# Values estimated by a neural network for real and hypothetical materials

1. Na12Y2Si3Se15 [R-3m], (0001) surface: ML-r2SCAN+rVV10 predicted surface electronic gap 2.3 eV
2. Cd<sub>2</sub>BiO<sub>6</sub>As [Cmc2<sub>1</sub>], (110) slab: ML-r2SCAN predicted surface electronic gap 2.7 eV
3. RbBe4SbO7 [P63mc], (10-10) surface: ML-r2SCAN predicted surface electronic gap 2.2 eV
4. lead metastannate (PbSnO<sub>3</sub>) [Pnma], (011) slab: ML-r2SCAN+rVV10 predicted surface electronic gap 2.2 eV